This document contains no calculations or measurements, only machine-learned estimates of what each named method would give. Some random noise has been added.

According to surrogate DFT-HSE06, the incremental binding energy (separate cluster and interstitial minus the combined complex, all neutral) for interstitial tungsten trapped by a complex of one vacancy and two Sn on adjoining lattice sites in diamond cubic Si (Fd-3m) equals about 2.8 eV.
If surrogate DFT-HSE06 is used for the dopant-decorated vacancy SeTe2V in diamond-cubic germanium (Fd-3m), the resulting total binding energy (fully separated minus clustered, neutral charge states throughout) is 7.1 eV.
Our surrogate DFT-HSE06 estimate of the interstitial trapping energy for the complex formed when the palladium interstitial joins a dopant-vacancy complex of composition Bi2V in diamond cubic Si (Fd-3m) (remark: all defects neutral) is 2.28 eV.
Q: What is the surrogate DFT-HSE06 binding energy (positive if they attract) (between neutral defects) for a Sc_Si-S_Si pair in diamond cubic silicon (Fd-3m)? A: 2.8 eV.
We report the surrogate DFT-HSE06 binding energy Eb (neutral pair from neutral constituents, > 0 is attractive) for an Ag interstitial defect next to Au replacing Ge in zinc-blende SiGe (ordered alloy phase) as 1.3 eV.
Result for the palladium-beryllium pair (Pd_i–Be_Si) in Si (silicon), surrogate DFT-HSE06 level, pair binding energy (positive means attraction) for neutral pair from neutral constituents: 2.32 eV.
Here the total binding energy for a complex of one vacancy and four Bi on adjoining lattice sites in Ge (remark: all defects neutral) is given by surrogate DFT-HSE06 as 6.3 eV.
In surrogate DFT-HSE06, the binding energy (positive if they attract) (between neutral defects) associated with a defect pair of the Sc interstitial and Hf on the Ge site in zinc-blende SiGe (an ordered alloy) is 1.6 eV.
